Output of a DFT surrogate for real and hypothetical materials (not simulated directly):

SrCa4Pa2Ga2O13 in P1, #1; ML-DFT-r2SCAN; clamped-ion permittivity ε_∞ computed with the r2SCAN functional: 3.89
Ag7Th6F31 in R-3, #148; ML-r2SCAN0; clamped-ion dielectric permittivity ε(∞): 2.59
Rb2Mo3O10 in C2/c; ML-DFT-HSE06; clamped-ion dielectric permittivity ε(∞): 2.93
Sn2YSbO6 in C2/m, #12; ML-DFT-HSE06; clamped-ion dielectric permittivity ε(∞): 4.89
Ca2InCl5 in P21/c, #14; ML-r2SCAN and r2SCAN+rVV10; clamped-ion dielectric permittivity ε(∞): 3.45
TlCrO3 in Pnma; ML-r2SCAN and HSE06; clamped-ion dielectric permittivity ε(∞): 6.41
Tl2SiTeO6 in P-31c, #163; ML-DFT-r2SCAN; clamped-ion permittivity ε_∞ computed with the r2SCAN functional: 4.01
K6Li5UCd9S17 in C2, #5; ML-DFT-r2SCAN; clamped-ion permittivity ε_∞ computed with the r2SCAN functional: 4.51
K3PaTa2O9 in P21/m, #11; ML-DFT-HSE06; clamped-ion dielectric permittivity ε(∞): 3.80
K3GdNb2O8 in Imma, #74; ML-PBEsol+U; clamped-ion dielectric permittivity ε(∞): 3.49
ScAlTiO5 in C2/c, #15; ML-DFT-r2SCAN; clamped-ion permittivity ε_∞ computed with the r2SCAN functional: 4.47
Si3SbPOs2Pd in P21/c, #14; ML-DFT-r2SCAN; clamped-ion dielectric permittivity ε(∞): 19.1
Np2NaO6 in P42/mnm, #136; ML-HSE06, on the structure from r2SCAN; clamped-ion dielectric permittivity ε(∞): 4.38
Gd3Am2Nb5O20 in I-4, #82; ML-DFT-r2SCAN; clamped-ion permittivity ε_∞ computed with the r2SCAN functional: 5.14
HoScS3 in Pnma, #62; ML-DFT-HSE06; clamped-ion dielectric permittivity ε(∞): 6.69
Sr2Mo3O8 in P-1; ML-DFT-HSE06; clamped-ion dielectric permittivity ε(∞): 4.58